All values below are estimates from a machine-learned model of what the named method would give, not calculations or measurements. Some random noise has been added.

Property: relaxed work of adhesion; system: an interface holding 1.4e15 boron atoms per square centimetre between Al (111) and CrB-type TaB (111) (remark: not checked against measurements); ML-predicted r2SCAN value: 2.4 J/m2.
The ML-predicted r²SCAN+rVV10 result for the relaxed film-substrate work of separation of a layer of Be (0001) on a substrate of Nb-ended aluminium diboride-type NbB2 (0001) with oxygen at 0.62 monolayer coverage sandwiched between them (remark: this method has passed no lab check, and failed one on pairs that react) is 1.5 J/m2.
ML-predicted r2SCAN | TiO2-ended cubic perovskite-type BaTiO3 (001) covered first with 12.6 atoms of boron per square nanometre and then with Ni (001) (remark: not checked against measurements) | work of separation (relaxed separated slabs minus the joined interface, per unit area, with the impurity on its preferred side) | 2.3 J/m2
Entry for the Cr (110)/bixbyite-type Y2O3 (110) interface after the addition of 6.3e14 atoms/cm² of hydrogen (remark: not checked against measurements): ML-predicted r2SCAN work of separation after relaxation = 1.0 J/m2.
